Neural-network predictions (not first-principles results).

At the ML-r2SCAN with HSE06's shift level, amorphous Ag₃Ge₄₄As₈S₄₅ (remark: a learned potential made the glass; this method failed a lab check) shows a predicted Tauc gap energy ET of 0.91 eV.

At the ML-DFT (r2SCAN) level, Hg₂TaGe (space group No. 139) shows a modulus of elasticity in shear of 23.6 GPa.

According to ML-r2SCAN+U, Ca₁₆GePb₁₅O₄₈ (space group No. 1) has a predicted bandgap energy of 1.35 eV.

According to ML-DFT (r2SCAN), GaMo₂Ti₃ (space group No. 47) has an intraband plasma frequency of 4.09 eV.

At the ML-r2SCAN+U+rVV10 level, Mg3CdCl8 (space group R-3m) shows a hole effective mass of 2.49 m_0.

According to ML-r2SCAN with hybrid band edges, the B₀.₇Tb₀.₃O₁.₅–4H-SiC interface (remark: a learned potential made the glass; this method failed a lab check; 4f levels left out) has a conduction-edge offset (barrier for electrons) of 2.05 eV.

At the ML-hybrid DFT (HSE06) level, amorphous Ge64Y23Mg13 oxide (remark: a learned potential made the glass) shows a predicted electronic band gap taking tail states into account of 4.74 eV.

According to ML-DFT (r2SCAN), the (001) surface of Ga₂SrTe₄ (space group No. 70) has an IP of 4.32 eV.

At the ML-r2SCAN+rVV10 level, SiBi₆Se₁₀ (space group No. 191) shows a compression modulus of 34.0 GPa.

At the ML-DFT (r2SCAN) level, Ga₁₃Ag₂ (space group No. 12) shows a predicted bandgap energy of 0.00 eV.

At the ML-DFT (r2SCAN) level, the (010) surface of TaLiCs₂Se₄ (space group No. 36) shows an IP of 4.39 eV.

At the ML-HSE06 + spin-orbit coupling level, the AlₓGa₁₋ₓSb (x = 0.875)–InAs₁₋ₓPₓ (x = 0.5) heterointerface grown on GaSb(110) (remark: this method failed a lab check) shows a conduction-band offset (InAs₀.₅P₀.₅ minus Al₀.₈₇₅Ga₀.₁₂₅Sb) of -1.26 eV.

According to ML-DFT (r2SCAN), Ir₆Bi₃Ag₄In₃Nb₂ (space group No. 123) has a formation energy per atom of -0.15 eV atom⁻¹.

According to ML-r2SCAN+rVV10 with HSE06 band edges, the hexagonal PtSb (10-11)/rhombohedral NaBiO₃ (0001) interface (remark: this method failed a lab check) has a barrier height ΦBn of -0.56 eV.

At the ML-DFT (r2SCAN) level, Ba2Sr5Fe3O16 (space group P3) (remark: without LO-TO splitting) shows a top zone-centre optical mode of 870 cm⁻¹.

According to ML-r2SCAN+rVV10, NaTaO₃ (010) with a Zr (0001) overlayer (remark: this method failed a lab check) has a work of separation of 1.38 J m⁻².

According to ML-DFT (r2SCAN), Zn₂CuNb (space group No. 123) has a predicted bandgap energy of 0.00 eV.

At the ML-DFT (r2SCAN) level, Ir₉Ag₁₅Zn₇Ti₉ (space group No. 143) shows an intraband plasma frequency of 2.58 eV.

According to ML-RPBE, the (041) surface of FeZr6N4 (space group Cmcm) has a RPBE ΔE_ads(*O) of -2.84 eV.

According to ML-r2SCAN+rVV10, Be₂CaSb₂ (space group No. 164) has a predicted bandgap energy of 0.36 eV.

At the ML-r2SCAN+rVV10 level, RbCuSiS3 (space group P4/nmm) (at 300 K) shows a lattice thermal conductivity κ_pure of isotopically pure material of 1.25 W/(m·K).

At the ML-DFT (r2SCAN) level, sodium hexafluoroantimonate (space group No. 148) shows a formation energy per atom of -2.74 eV atom⁻¹.

According to ML-hybrid DFT (HSE06), GaZn₃Sc₃Ba₃O₁₂ (space group No. 23) has an ion-clamped dielectric constant of 3.81.

At the ML-DFT (r2SCAN) level, the (100) surface of Pt₅Ni₂Co₅ (space group No. 123) shows a workfunction of 4.68 eV.